Q: What does ML-r2SCAN give for Sr2Mg(CO3)3 (I-4m2)?
A: The electronic permittivity by r2SCAN is 2.59.